Surrogate-model predictions

Fm-3m SnF3(100) on Cmcm SnSe(010) by ML-estimated r²SCAN+rVV10 → work per unit area to separate the interface into two free surfaces 0.21 J m-2
tetragonal VNi$_3$(112)/monoclinic hafnium oxide (10-1) stack by ML-estimated r²SCAN+rVV10 (remark: this method failed a lab check: work of separation) → work per unit area to separate the interface into two free surfaces 2.09 J m-2